Crystal & Symmetry & Case & Theory & Remark & Result \\
\hline
SnSe monolayer/Pd (111) & - & - & ML-r2SCAN+rVV10 with HSE06 band edges & this method failed a lab check & electron injection barrier 0.71 eV \\
amorphous Te62Zr38 oxide & - & - & ML-r2SCAN with HSE06's shift & a learned potential made the glass; this method failed a lab check & predicted Tauc optical gap 3.78 eV \\
rhombohedral Co1 Mn1 O6 Sc2 & R3, rhombohedral & - & ML-r2SCAN+U and HSE06 & - & ion-clamped dielectric constant 5.41 \\
melt-quenched amorphous Al-Sc-Zr-O (cation ratio Al:Sc:Zr = 77:15:8) & - & - & ML-r2SCAN+rVV10 & a learned potential made the glass & density 3.50 g cm⁻³ \\
melt-quenched amorphous GeSb9 & - & - & ML-r2SCAN+rVV10 & a learned potential made the glass & density 6.00 g cm⁻³ \\
P-421m BaTe3(101) on Fm-3m GeTe(111) & - & - & ML-r2SCAN+rVV10 with HSE06 band edges & - & Ev(film) - Ev(substrate) -1.13 eV \\
triclinic As8 K1 Mg7 Na1 Sn2 & P1, triclinic & - & ML-r2SCAN+rVV10 & - & electron effective mass 0.231 m_0 \\
monoclinic Al7 Ir4 Mg3(11-1) slab & Pm, monoclinic & - & ML-RPBE & - & ΔE_S (RPBE) -1.79 eV \\
cubic Co1 N1 Ti3 & Pm-3m, cubic & neutral nitrogen vacancy, in the nitrogen-rich limit & ML-r²SCAN & - & E_f 4.57 eV \\
AlGaAs2 (001) [P-4m2] [zincblende (100)]/SiO2 (10-10) [P3_221] junction & - & - & ML-r2SCAN+rVV10 with HSE06 band edges & - & Ev(film) - Ev(substrate) 3.57 eV \\
(NH4)2NaAlF6 & P21 & - & ML-GW (G0W0 from r2SCAN) & - & predicted bandgap 11.10 eV \\
monolayer GaS on PdTe2 & - & - & ML-r2SCAN+rVV10 & - & work of adhesion W_adh for rigid separation 0.22 J/m^2 \\
monoclinic Al12 Co3 Fe10 Pa1 & C2/m, monoclinic & - & ML-PBEsol & - & bulk resistivity at room temperature 62 μΩ-cm \\
triclinic C12H14ClN4O7Re & P-1, triclinic & neutral rhenium vacancy, in the rhenium-rich limit & ML-r²SCAN & - & E_f 5.29 eV \\
orthorhombic Ac2 Bi1 Ir1 O20 Si9 & Ibam, orthorhombic & - & ML-HSE06 & - & ion-clamped dielectric constant 3.09 \\
V2AlC/3C-SiC (110) & - & - & ML-r²SCAN & - & interface energy per unit area 1.59 J/m^2 \\
Zn(0001) on BaO(001) (rock salt structure) & - & - & ML-r2SCAN+rVV10 with HSE06 band edges & - & electron injection barrier 1.25 eV \\
InAs0.3125P0.6875/In0.25Al0.0625Ga0.6875As on InP(110) & - & - & ML-HSE06+SOC & this method failed a lab check & Ev(first layer) - Ev(second layer) -0.26 eV \\
LuIr2Cu3 & P6/mmm & (20-21) surface & ML-r2SCAN+rVV10 & - & work function 4.40 eV \\
P-421c Pd4Se(100) on P-3m1 La2O2S(0001) & - & - & ML-r2SCAN+rVV10 with HSE06 band edges & this method failed a lab check & electron injection barrier 2.14 eV \\
orthorhombic Cu1 O2 & Pbca, orthorhombic & - & ML-r2SCAN+U & - & electron effective mass 1.59 m_0 \\
tetragonal Ba2 O6 Pu1 Y1(100) slab & I4/m, tetragonal & from the bulk band edges & ML-r2SCAN+U & - & ionization potential 5.28 eV \\
orthorhombic Br9 Rb3 Ti2 & Cmc2_1, orthorhombic & - & ML-r2SCAN+U+rVV10 & - & electron effective mass 6.2 m_0 \\
triclinic Ac1 Cu4 Fe1 O11 Rh4 & P1, triclinic & - & ML-r2SCAN+U & - & electron effective mass 6.9 m_0 \\